Estimates for ideal, clean interfaces

hexagonal samarium(0001) on trigonal magnesium chloride (0001); ML-r2SCAN+rVV10 (remark: this method failed a lab check: work of separation); work of interfacial separation 0.3 J/m^2
hexagonal tantalum disulfide (0001) on pyrite-type palladium diarsenide (100); ML-r2SCAN+rVV10; work of interfacial separation 0.7 J/m^2
cubic cobalt disilicide (111) on cubic lead telluride (100); ML-r2SCAN+rVV10 (remark: this method failed a lab check: work of separation); work of interfacial separation 1.1 J/m^2
orthorhombic V2B3(111) on hexagonal manganese antimonide (10-11); ML-r2SCAN+rVV10; work of interfacial separation 2.7 J/m^2
R-3m RbHoSe2(11-20) on R-3m RbTmS2(0001); ML-r2SCAN+rVV10; work of interfacial separation 0.3 J/m^2
Fm-3m ZrB12(111) on Pnma Cr3C(010); ML-r2SCAN+rVV10; work of interfacial separation 6.9 J/m^2
cubic PdCu3(110) on tetragonal tungsten disilicide (001); ML-r2SCAN+rVV10; work of interfacial separation 3.8 J/m^2
tetragonal niobium phosphide (101) on tin selenide (100) (Pnma); ML-r2SCAN+rVV10 (remark: this method failed a lab check: work of separation); work of interfacial separation 1.1 J/m^2
cubic copper(I) bromide (110) on cubic indium phosphide (100); ML-r2SCAN+rVV10; work of interfacial separation 1.1 J/m^2
monoclinic Sr2Ru3O10(100) on cubic LaPt2(111); ML-r2SCAN+rVV10; work of interfacial separation 3.8 J/m^2
Fd-3m YIr2(111) on P4/mmm CuAu(110); ML-r2SCAN+rVV10; work of interfacial separation 3.1 J/m^2
P4mm PbTiO3(210) on F-43m CdSe(100); ML-r2SCAN+rVV10; work of interfacial separation 0.8 J/m^2
Fm-3m Li2Se(110) on P4/nmm PrOBr(001); ML-r2SCAN+rVV10; work of interfacial separation 0.3 J/m^2
I4/mcm Ta2B(101) on P-6m2 WC(10-10); ML-r2SCAN+rVV10; work of interfacial separation 4.9 J/m^2
orthorhombic divanadium carbide (110) on face-centered cubic silver(111); ML-r2SCAN+rVV10; work of interfacial separation 2.9 J/m^2
calcium(001)/ruthenium diboride (210) interface; ML-r2SCAN+rVV10 (remark: this method has passed no lab check, and failed one on pairs that react); work of separation (WoS) 2.5 J/m^2